Estimates from a network trained on simulations for real and hypothetical materials (not simulated directly):

amorphous Bi11Sb5Se54Te30
functional: ML-r2SCAN+D3
remark: a learned potential made the glass
predicted band gap excluding tail states: 1.03 eV

S65Ge25Se10 glass
functional: ML-HSE06
remark: a learned potential made the glass
predicted band gap excluding tail states: 3.03 eV

amorphous As33Ge7Te45Se15
functional: ML-r2SCAN+D3
remark: a learned potential made the glass
predicted band gap excluding tail states: 1.14 eV

Se59Ge23As10Sb8 glass
functional: ML-r2SCAN+D3
remark: a learned potential made the glass
predicted band gap excluding tail states: 1.64 eV

Al2O3-SiO2-TiO2 glass (35.8 mol% SiO2 and 14.9 mol% TiO2, balance Al2O3)
functional: ML-r²SCAN
remark: a learned potential made the glass
predicted energy gap including band tails: 3.18 eV

amorphous Si70Mg28Ti2 oxide
functional: ML-r²SCAN
remark: a learned potential made the glass
predicted energy gap including band tails: 3.63 eV

La2O3-doped SiO2 glass (13 mol% La2O3)
functional: ML-r²SCAN
remark: a learned potential made the glass
predicted energy gap including band tails: 4.52 eV

La2O3-SiO2-Y2O3 glass (37.4 mol% SiO2 and 13.8 mol% Y2O3, balance La2O3)
functional: ML-HSE06
remark: a learned potential made the glass
predicted energy gap including band tails: 5.22 eV

Sn0.91Al0.09O0.98N0.65 glass
functional: ML-HSE06
remark: a learned potential made the glass
predicted energy gap including band tails: 2.31 eV

As42Te22Sb20Ge16 glass
functional: ML-r2SCAN+D3
remark: a learned potential made the glass
predicted band gap excluding tail states: 1.07 eV

Se63As19Ga10Ge8 glass
functional: ML-HSE06
remark: a learned potential made the glass
predicted band gap excluding tail states: 2.19 eV

Se78Ge22 glass
functional: ML-HSE06
remark: a learned potential made the glass
predicted band gap excluding tail states: 2.39 eV

Te49Ge33Se18 glass
functional: ML-HSE06
remark: a learned potential made the glass
predicted band gap excluding tail states: 1.39 eV

Te72Ge13Se13Si2 glass
functional: ML-r2SCAN+D3
remark: a learned potential made the glass
predicted band gap excluding tail states: 1.02 eV

amorphous Al61Y26Si13 oxide
functional: ML-HSE06
remark: a learned potential made the glass
predicted energy gap including band tails: 5.39 eV

amorphous Al56Si22Y14Ta8 oxynitride with 20% N
functional: ML-HSE06
remark: a learned potential made the glass
predicted energy gap including band tails: 4.33 eV